The room-temperature ML-estimated Debye temperature for Bi2CuLa is approximately 185 K.
The room-temperature ML-estimated Debye temperature for Co0.9Fe1.1CrGa is approximately 403 K.
The room-temperature ML-estimated Debye temperature for InAsSe3 is approximately 157 K.
The room-temperature ML-estimated Debye temperature for Au2SrF8 is approximately 175 K.
The room-temperature ML-estimated Debye temperature for Sr0.4Ba0.6AgSb is approximately 203 K.
The room-temperature ML-estimated Debye temperature for VCoSiIr is approximately 434 K.
The room-temperature ML-estimated Debye temperature for Sn0.91In0.09S is approximately 225 K.
The room-temperature ML-estimated Debye temperature for Ni4Cs3P3 is approximately 212 K.